Estimated by a model fitted to DFT

At the surrogate HSE06 level, I on O's site next to interstitial Co in quartz-type GeO2 (remark: shallow levels aren't counted) shows a ε(+3/+2) above the valence band maximum of 1.59 eV.

According to estimated HSE06, P on O's site next to Re on Al's site in α-Al2O3 (remark: shallow levels aren't counted) has a ε(-2/-3) above the valence band maximum of 7.89 eV.

At the surrogate HSE06 level, the nearest-neighbour configuration of a single O interstitial and a single Al atom replacing Hf in baddeleyite-type HfO2 (remark: shallow levels aren't counted) shows an energy of the -1/-3 transition above the valence band top of 2.78 eV.